Task: estimate the ML-r2SCAN+rVV10 result for Cr$_2$AlC (0001) covered by YPt$_2$ (110) (remark: this method failed a lab check).
Answer: W$_{sep}$ 4.08 J/m2

Q: What does ML-DFT-r2SCAN give for the (001) surface of Ti2AuAl in Pmmn?
A: The vacuum work function is 4.33 eV.